Surrogate-model predictions

| Compound | Theory | Remark | Ideal work of separation [J/m2] |
|---|---|---|---|
| face-centered cubic palladium(110)/trigonal calcium magnesium nitride (0001) | ML-predicted r2SCAN+rVV10 | this method failed a lab check: work of separation | 2.05 |
| rhombohedral Bi3Se4(0001)/cubic TbHg(111) | ML-predicted r2SCAN+rVV10 | - | 2.81 |
| orthorhombic BaAg2(011)/orthorhombic zinc orthostannate (001) [spinel (100)] | ML-predicted r2SCAN+rVV10 | this method failed a lab check: work of separation | 1.78 |
| SrVO3(110) covered by cerium(001) | ML-predicted r2SCAN+rVV10 | this method has passed no lab check, and failed one on pairs that react | 2.75 |
| P4/mmm CoPt(100) on Pm-3m HfIr3(111) | ML-predicted r2SCAN+rVV10 | - | 4.37 |
| P6/mmm VB2(10-11) on P63/mmc Ti(0001) | ML-predicted r2SCAN+rVV10 | - | 5.22 |
| tetragonal CuMnAs(100)/hexagonal hafnium(10-11) | ML-predicted r2SCAN+rVV10 | - | 3.35 |
| cubic V3Sn(100)/tetragonal CuBSe2(110) | ML-predicted r2SCAN+rVV10 | this method failed a lab check: work of separation | 1.64 |
| P63/mcm Sc5Ge3(0001) on I4/mmm MoSi2(110) | ML-predicted r2SCAN+rVV10 | - | 2.82 |
| cubic iridium(100)/tetragonal cadmium germanium arsenide (100) | ML-predicted r2SCAN+rVV10 | this method failed a lab check: work of separation | 3.48 |
| hexagonal Pt2B(0001)/γ-Li3PO4(100) | ML-predicted r2SCAN+rVV10 | this method failed a lab check: work of separation | 0.82 |
| oP10-CrB4(101)/orthorhombic indium phosphate (011) | ML-predicted r2SCAN+rVV10 | this method failed a lab check: work of separation | 1.58 |
| Im-3m Ta(100) on Pm-3m VIr3(100) | ML-predicted r2SCAN+rVV10 | - | 5.44 |
| sodium oxide (110) covered by platinum(001) | ML-predicted r2SCAN+rVV10 | this method failed a lab check: a work of adhesion's change between two substrates | 1.8 |
| I4/m Nb5Se4(100) on Fm-3m HfN(100) | ML-predicted r2SCAN+rVV10 | - | 0.89 |
| Fddd RuAl2(001) on Pnma BaCl2(001) | ML-predicted r2SCAN+rVV10 | - | 0.57 |